A fitted model's guesses for known or invented materials (not first-principles results).

BiCdF8O3RbSi2 [P-1]; ML-r2SCAN meta-GGA; shear modulus 20.9 GPa
AgCsCuTe4V [Pna2_1], (010) face, from the bulk band edges; ML-r2SCAN+rVV10; ionization energy 4.11 eV